Surrogate-model predictions

We ran ML-estimated r2SCAN+rVV10 on La(001) on MoB(110) (α-MoB structure) (remark: this method has passed no lab check, and failed one on pairs that react) and found that its interfacial work of separation is 2.78 J m-2.
When a film of orthorhombic NiGe(011) on α-Ta(100) is calculated with ML-estimated r2SCAN+rVV10, the interfacial work of separation is 3.97 J m-2.
We ran ML-estimated r2SCAN+rVV10 on a film of monoclinic YTaO₄(001) on α-BiTaO₄(010) and found that its interfacial work of separation is 0.53 J m-2.
When a film of hexagonal Pd₂Si(101̄0) on wurtz-stannite Cu₂CdSiSe₄(110) is calculated with ML-estimated r2SCAN+rVV10 (remark: this method failed a lab check: work of separation), the interfacial work of separation is 1.04 J m-2.
When a film of cubic ThN(100) on tetragonal ZrS(001) is calculated with ML-estimated r2SCAN+rVV10, the interfacial work of separation is 1.79 J m-2.
We ran ML-estimated r2SCAN+rVV10 on a film of delafossite PtCoO₂(0001) on rhombohedral BaNiF₆(101̄0) (remark: this method failed a lab check: work of separation) and found that its interfacial work of separation is 1.8 J m-2.
When a film of rhombohedral Sb₂Te₂Se(0001) on cubic SrF₂(111) is calculated with ML-estimated r2SCAN+rVV10, the interfacial work of separation is 0.25 J m-2.
We ran ML-estimated r2SCAN+rVV10 on Imm2 Cu2GeTe3(121) on P3221 SiO2(10-10) (remark: this method failed a lab check: work of separation) and found that its interfacial work of separation is 1.66 J m-2.
When Pnma Ni2Ge(101) on P-6m2 NbN(10-11) is calculated with ML-estimated r2SCAN+rVV10, the interfacial work of separation is 3.55 J m-2.
When a film of tetragonal ZrH₂(101) on hexagonal SrPd₅(112̄1) is calculated with ML-estimated r2SCAN+rVV10, the interfacial work of separation is 2.66 J m-2.
We ran ML-estimated r2SCAN+rVV10 on Pm-3m CuAu3(100) on P-6m2 NbN(10-10) and found that its interfacial work of separation is 2.19 J m-2.
When Fd-3m YIr2(111) on Pm-3m SrTiO3(100) is calculated with ML-estimated r2SCAN+rVV10 (remark: this method failed a lab check: work of separation), the interfacial work of separation is 2.25 J m-2.
We ran ML-estimated r2SCAN+rVV10 on a film of tetragonal HfSiS(001) on monoclinic TaON(100) (remark: this method failed a lab check: work of separation) and found that its interfacial work of separation is 1.51 J m-2.
We ran ML-estimated r2SCAN+rVV10 on Fm-3m DyH2(111) on Fddd RuGa2(001) (remark: this method failed a lab check: work of separation) and found that its interfacial work of separation is 2.22 J m-2.
We ran ML-estimated r2SCAN+rVV10 on Pmmn Cu3Al(100) on P-3m1 CaI2(0001) (remark: this method failed a lab check: work of separation) and found that its interfacial work of separation is 0.24 J m-2.
When Fm-3m Ca(100) on Cmc21 Ge2ON2(110) is calculated with ML-estimated r2SCAN+rVV10 (remark: this method failed a lab check: work of separation), the interfacial work of separation is 3.05 J m-2.
When Ni(001)/GaPO₄(011̄2) is calculated with ML-estimated r2SCAN+rVV10 (remark: this method failed a lab check: a work of adhesion's change between two substrates), the interfacial work of separation is 1.7 J m-2.
When a film of B2 TbMg(100) on α-Mg₃Sb₂(0001) is calculated with ML-estimated r2SCAN+rVV10 (remark: this method failed a lab check: work of separation), the interfacial work of separation is 1.77 J m-2.
We ran ML-estimated r2SCAN+rVV10 on a film of cubic YIr₂(100) on cubic Laves phase YPt₂(100) and found that its interfacial work of separation is 4.96 J m-2.
When Im-3m Nb(110) on Pm-3m Ti3AlN(100) is calculated with ML-estimated r2SCAN+rVV10, the interfacial work of separation is 3.62 J m-2.
When a film of cubic SrMg(110) on tetragonal MgF₂(100) is calculated with ML-estimated r2SCAN+rVV10 (remark: this method failed a lab check: work of separation), the interfacial work of separation is 0.56 J m-2.
We ran ML-estimated r2SCAN+rVV10 on a film of hexagonal NbN(101̄1) on trigonal Si₃N₄(101̄0) (remark: this method failed a lab check: work of separation) and found that its interfacial work of separation is 3.21 J m-2.
We ran ML-estimated r2SCAN+rVV10 on a film of tetragonal SrMoO₄(001) on antiperovskite K₃OI(100) and found that its interfacial work of separation is 1.04 J m-2.
We ran ML-estimated r2SCAN+rVV10 on a film of hexagonal NbSi₂(101̄0) on α-Al(100) and found that its interfacial work of separation is 2.59 J m-2.